Values estimated by a neural network for real and hypothetical materials (not first-principles results):

tetragonal CrO2(100)/bcc W(110) stack
functional: ML-r²SCAN+rVV10
remark: this method failed a lab check
work of separation: 4.05 J/m²

rutile RuO2(110)/orthorhombic SrBi2Ta2O9(100) stack
functional: ML-r²SCAN+rVV10
remark: this method failed a lab check
work of separation: 1.52 J/m²

tetragonal Th2N2Te(103)/hexagonal Hf(0001) stack
functional: ML-r²SCAN+rVV10
remark: this method failed a lab check
work of separation: 2.28 J/m²

Fm-3m NdTe(100) on Im-3m Ir3Ge7(100)
functional: ML-r²SCAN+rVV10
remark: this method failed a lab check
work of separation: 1.75 J/m²